GaAgZn2Se4 (Pmn21); ML-r2SCAN+rVV10; predicted band gap: 1.4 eV
(131)-oriented ThSc2Sn2Te5 surface (Cmmm); ML-r2SCAN+rVV10; vacuum work function: 3.9 eV
LuScCrBiTe4 (P1); ML-HSE06; predicted band gap: 0.0 eV
Mg6ZnIn2Au15 (C2/c); ML-r2SCAN; bulk modulus K: 107 GPa